Task: estimate the ML-DFT-r2SCAN result for a neutral Zn vacancy in Ca12Er3Zn5Ge3Au2 [P4/m] (Zn-rich).
Answer: formation enthalpy 0.81 eV

Task: estimate the ML-r2SCAN+rVV10 result for amorphous S31Ga12Se57 (remark: a learned potential made the glass).
Answer: Young's modulus 14.8 GPa

Q: What does ML-DFT-r2SCAN give for AlCo<sub>2</sub>Tb<sub>2</sub>Zn [Pmmm, orthorhombic] (remark: without LO-TO splitting)?
A: The highest-frequency Γ mode without LO–TO splitting is 304 cm^-1.

Task: estimate the ML-HSE06 + SOC result for the junction between CdTe and Zn<sub>x</sub>Cd<sub>1−x</sub>Te (x = 0.3125) on CdSe<sub>0.625</sub>Te<sub>0.375</sub>(001) (remark: this method failed a lab check).
Answer: valence band offset (CdTe relative to Zn<sub>0.3125</sub>Cd<sub>0.6875</sub>Te) 0.06 eV

Q: What does ML-RPBE give for the (131) surface of Hf3Mo2B6 [Cmmm]?
A: The energy of hydrogen adsorption with the revised Perdew–Burke–Ernzerhof (RPBE) functional is -0.84 eV.

Task: estimate the ML-DFT-HSE06 result for Ga<sub>4</sub>Ru<sub>5</sub>Zr [P4/mmm, tetragonal].
Answer: predicted band-gap energy 0.00 eV

Task: estimate the ML-HSE06 + SOC result for the junction between Al<sub>0.9375</sub>Ga<sub>0.0625</sub>As<sub>0.375</sub>P<sub>0.625</sub> and Hg<sub>0.0625</sub>Zn<sub>0.1875</sub>Cd<sub>0.75</sub>S on GaAs(110) (remark: this method failed a lab check).
Answer: conduction band offset (Hg<sub>0.0625</sub>Zn<sub>0.1875</sub>Cd<sub>0.75</sub>S relative to Al<sub>0.9375</sub>Ga<sub>0.0625</sub>As<sub>0.375</sub>P<sub>0.625</sub>) -0.67 eV

Task: estimate the ML-r2SCAN+rVV10 result for NiAl(110) in contact with Ga<sub>2</sub>O<sub>3</sub>(010) (β-gallia structure) (remark: this method failed a lab check).
Answer: interfacial work of separation 2.10 J m⁻²

Q: What does ML-HSE06 + SOC give for the junction between In<sub>x</sub>Al<sub>1−x</sub>As (x = 0.0625) and Al<sub>0.0625</sub>Ga<sub>0.9375</sub>As<sub>0.75</sub>P<sub>0.25</sub> on AlAs<sub>0.5625</sub>Sb<sub>0.4375</sub>(001) (remark: this method failed a lab check)?
A: The valence band offset (In<sub>0.0625</sub>Al<sub>0.9375</sub>As relative to Al<sub>0.0625</sub>Ga<sub>0.9375</sub>As<sub>0.75</sub>P<sub>0.25</sub>) is -0.48 eV.

Q: What does ML-DFT-PBEsol give for NbNiGa [Pnma]?
A: The G-modulus is 85 GPa.

Task: estimate the ML-DFT-r2SCAN result for InLa<sub>2</sub>MnS<sub>5</sub> [Cmc2<sub>1</sub>, orthorhombic].
Answer: intrinsic resistivity at 300 K 180 uOhm cm

Task: estimate the ML-r2SCAN with hybrid band edges result for a-Y<sub>0.8</sub>Mg<sub>0.2</sub>O<sub>1.4</sub>/4H-SiC (remark: a learned potential made the glass; this method failed a lab check).
Answer: conduction band offset (Y<sub>0.8</sub>Mg<sub>0.2</sub>O<sub>1.4</sub> relative to 4H-SiC) -0.03 eV

Q: What does ML-PBEsol + SOC give for CCo<sub>2</sub>O [Cmmm, orthorhombic]?
A: The intrinsic resistivity at 300 K is 27.5 uOhm cm.

Q: What does an ML model of a dielectric-dependent hybrid + SOC give for the junction between β-AlGaO<sub>3</sub> and β-(Al<sub>x</sub>In<sub>1−x</sub>)<sub>2</sub>O<sub>3</sub> (x = 0.75) on β-Al<sub>0.75</sub>In<sub>0.25</sub>GaO<sub>3</sub>(001) (remark: this method failed a lab check)?
A: The valence band offset (β-AlGaO<sub>3</sub> relative to β-Al<sub>1.5</sub>In<sub>0.5</sub>O<sub>3</sub>) is 0.13 eV.

Task: estimate the ML-r2SCAN+rVV10 with HSE06 band edges result for Pt(001) in contact with BaO-terminated BaZrO<sub>3</sub>(001) (cubic perovskite structure).
Answer: n-type barrier height 2.09 eV

Q: What does ML-DFT-r2SCAN give for amorphous Hf85In11Si4 oxide (remark: a learned potential made the glass)?
A: The DC dielectric constant is 18.1.

Q: What does an ML model of a learned potential give for amorphous aluminum lanthanum silicon oxide (Al<sub>0.38</sub>La<sub>0.36</sub>Si<sub>0.26</sub>O<sub>1.63</sub>)?
A: The volumetric mass density is 4.19 g/cm^3.

Task: estimate the ML-r2SCAN+rVV10 result for Cs2CdBr4 [P21/c].
Answer: predicted band-gap energy 3.79 eV

Task: estimate the ML-DFT-HSE06 result for CuF<sub>48</sub>Mg<sub>23</sub> [Cmmm, orthorhombic].
Answer: predicted band-gap energy 4.68 eV

Q: What does ML-DFT-r2SCAN give for a neutral O vacancy in NaHoGeO4 [Ama2] (O-rich)?
A: The formation enthalpy is 3.91 eV.

Task: estimate the ML-DFT-r2SCAN result for Ag<sub>2</sub>Hf<sub>3</sub>Pd<sub>8</sub>Rh<sub>6</sub> [C2/m, monoclinic].
Answer: E<sub>form</sub> -0.45 eV per atom

Q: What does ML-DFT-r2SCAN give for a Zr<sub>3</sub>Si gate electrode on a-ZrO<sub>2</sub> (remark: a learned potential made the glass; this method failed a lab check)?
A: The Φ<sub>m</sub>,eff is 3.69 eV.

Task: estimate the ML-r2SCAN+rVV10 result for Cd<sub>3</sub>I<sub>5</sub> [P3m1, trigonal].
Answer: electron effective mass m* 0.47 mₑ

Task: estimate the ML-DFT-r2SCAN result for the (01-12) surface of Ti2BaO [R-3m].
Answer: work function Φ 2.41 eV